Machine-learning estimates for known or invented materials (not first-principles results)

| compound | space group | system | functional | surface energy γ [J/m^2] |
|---|---|---|---|---|
| Ag2TiTe3 | Pnnm | (421) surface | ML-r2SCAN | 0.23 |
| CoNi2Pt2 | C2/m | (11-1) surface | ML-PBEsol | 2.35 |
| Sb11TiN12 | R32 | (0001) surface | ML-r2SCAN | 0.04 |
| Li2Ni3AsO8 | R-3 | (10-10) surface | ML-r²SCAN+rVV10 | 1.34 |
| Sc2ZrTaRh4 | R-3m | (02-21) surface | ML-r2SCAN | 1.76 |
| V2ReOs | Fm-3m | (111) surface | ML-r2SCAN | 3.52 |
| NdOsGeFe2 | I4mm | (213) surface | ML-r2SCAN | 1.66 |
| LaPdAu3 | P21/m | (001) surface | ML-r2SCAN | 0.95 |
| Zr2TiN | P63/mmc | (10-10) surface | ML-r2SCAN | 1.76 |
| TiLi | Pmma | (101) surface | ML-r2SCAN | 1.08 |
| BiTiSbO6 | P312 | (11-22) surface | ML-r2SCAN | 0.84 |
| MgPt2PbGe4 | I-42m | (103) surface | ML-r²SCAN+rVV10 | 0.92 |
| HfMoAl6 | P4/mmm | (110) surface | ML-r2SCAN | 1.77 |
| Be4B6O13 | I-43m | (211) surface | ML-r2SCAN | 1.58 |
| K3NaRu2O8 | P-1 | (001) surface | ML-r2SCAN | 0.30 |
| Ti2Co2Ir2GaCa | P-4m2 | (001) surface | ML-r2SCAN | 1.31 |
| Rb3Li9O5F2 | Pm | (11-1) surface | ML-r2SCAN | 0.47 |
| Zn2Te3O8 | C2/c | (131) surface | ML-r²SCAN+U | 0.47 |
| UYPtB3C3Au | R3 | (01-18) surface | ML-r2SCAN | 1.56 |
| K2LaCeTe4 | P2/m | (100) surface | ML-r²SCAN+rVV10 | 0.46 |
| BaAgAl2Sn | I4mm | (100) surface | ML-r2SCAN | 0.73 |
| Al3CdSnPd17 | P3m1 | (10-12) surface | ML-r2SCAN | 1.49 |
| Cu2PdF8 | P21/c | (001) surface | ML-r2SCAN | 0.42 |
| ZrZn4 | Imma | (101) surface | ML-r2SCAN | 1.45 |